Machine-learning estimates, not calculations

[ML-estimated HSE06] Si [Fd-3m], Pd_int with charge +2, diamond-cubic: activation energy for migration = 0.65 eV
[estimated HSE06] α-Al2O3, F on O's site next to P on O's site (remark: shallow levels aren't counted): position of the +3/+2 level above the VBM = 1.62 eV
[ML-DFT-HSE06] InGaZnO4 [P2/m], La on Ga's site next to interstitial vanadium (V, which isn't a vacancy), an ordered alloy: binding energy (positive if they attract) (between neutral defects) = 0.29 eV
[surrogate r2SCAN] GaN [P63mc], Cl atom at an interstitial site [+3], wurtzite: diffusion barrier = 1.49 eV
[ML-predicted HSE06] zinc-blende GaP, C_Ga-Y_Ga pair: complex binding energy with E_F at the valence band's top = 0.46 eV
[ML-predicted HSE06] monoclinic HfO2 [P21/c], complex of a bromine atom occupying an oxygen site and substitutional tungsten on the hafnium sublattice (remark: shallow levels aren't counted): position of the +5/+3 level above the VBM = 0.31 eV
[ML-estimated HSE06] zinc-blende GaAs [F-43m], Si on the Ga sublattice and Ge on the Ga sublattice on neighbouring sites: reaction energy gain for Ge_Ga(+1) + Si_Ga(+1) → Ge_Ga–Si_Ga(+2) = -0.29 eV
[ML-predicted HSE06] 4H-SiC, F_C-F_C complex: binding energy for all-neutral constituents = 2.36 eV
[surrogate HSE06] C, Y interstitial in charge state +1, diamond-cubic: migration barrier = 2.8 eV
[surrogate HSE06] monoclinic Ga2O3, Sb at a Ga site paired with an Y_Ga substitution: neutral complex dissociation energy = 0.1 eV
[ML-predicted HSE06] germanium, B_Ge-F_i pair: binding energy evaluated at the conduction band's bottom = -0.2 eV
[ML-estimated HSE06] 2H-WS2 [P63/mmc], B_W substitution paired with interstitial Ni: energy released by the reaction B_W(-1) + Ni_i(+1) → B_W–Ni_i(0) = 1.17 eV
[ML-HSE06] hexagonal La2O3, Te at an O site next to a C_i interstitial (remark: shallow levels aren't counted): thermodynamic +6/+4 level above the valence band = 1.17 eV
[estimated HSE06] bixbyite Y2O3, nearest-neighbour configuration of one Li atom in place of a host Y atom and one Ni atom in an interstitial position: charge-conserving binding energy for Li_Y(-2) + Ni_i(0) → Li_Y–Ni_i(-2) = 0.83 eV
[estimated HSE06] orthorhombic Si2N2O, substitutional O on the N site paired with F occupying one O site at nearest-neighbour distance: binding energy, neutral complex from neutral partners = 3.13 eV
[estimated HSE06] bulk 2H-WSe2, one Al atom in place of a host W atom immediately neighbouring Mo at a site normally held by W: neutral-state association energy = -0.03 eV
[surrogate DFT-HSE06] anatase TiO2 [I41/amd], vacancy of O next to interstitial vanadium (V, which isn't a vacancy) (remark: shallow levels aren't counted): trap level E_t − E_v (4+/3+) = 2.8 eV
[ML-HSE06] quartz (SiO2) [P3221], vacancy of Si next to interstitial H (remark: shallow levels aren't counted): transition level below conduction band (0/-1) = 4.66 eV
[surrogate r2SCAN] tetragonal SrTiO3, As interstitial carrying total charge +3: migration barrier = 1.04 eV
[ML-r2SCAN] AlN [P63mc], Hf interstitial, q = +4, wurtzite: hopping barrier for long-range diffusion = 1.85 eV
[ML-HSE06] HfZrO4 [Pc], Al on Hf's site next to Sr on Zr's site, an ordered alloy: binding energy with the Fermi level at the conduction band's bottom = 0.08 eV
[estimated HSE06] zinc-blende InP, Mo_In-Cu_i complex: binding energy when E_F lies at mid-gap = 0 eV
[ML-HSE06] molybdenite (MoS2) [P63/mmc], 1NN complex of substitutional Zn on the Mo site with Ti occupying one Mo site: binding energy (positive if they attract) (Fermi level at mid-gap) = -0.02 eV
[ML-HSE06] bixbyite Sc2O3, As substituting for O paired with a Ni_i interstitial (remark: shallow levels aren't counted): +3/+2 level relative to the VBM = 1.94 eV